Estimates, from a fitted model

ML-estimated work function [eV]:
Ba2C | 2.05
Ti2Sb | 3.91
Sm1.17Sr1.83Co2O7 | 4.63
CdIn2Se1.5S2.5 | 5.02
La0.31Sr0.69B6 | 2.53
CdH4C3OClAl3 | 4.82
VPS4 | 5.06
Ba3NiO | 2.30
Hf0.1Zr0.9C0.91 | 3.86
Rb3P (rubidium phosphide) | 2.02
CuBi(AsSe3)2 | 5.30
Ge1.21Si1.79Y5 | 3.11
Bi1.61Sb0.39Te1.85Se1.15 | 5.08
Sn0.92Si0.08 | 4.33
LiTmSc12GeC9 | 3.20
GaCu | 4.54
La0.96Bi0.04O5.86 | 5.23
SnTe2 (tin ditelluride) | 5.13
Si4N13 | 5.57
SrAl6S9Se | 5.31
Sr0.07La0.93B6 | 2.71
Cs3Sc2I9 | 4.11
Sn3PbSe5 | 4.96
Cr1.632In0.408S3 | 5.02
Ca3PbS | 3.10
YbGa6 (Pm-3m) | 4.01
CdS0.67Te0.33 | 4.87
La0.25Ca0.75B6 | 2.61
TlBi0.26Sb0.74Te2 | 4.77